SrAg5Cu7 (Imm2) was studied in ML-DFT-r2SCAN, where its shear modulus equals 33.3 GPa.